Estimates from a network trained on simulations.

* PbS(100) (Fm-3m)/Ba2ZrO4(001) (I4/mmm) interface: ML-r2SCAN+rVV10 with HSE06 band edges VBO (film relative to the substrate) 2.3 eV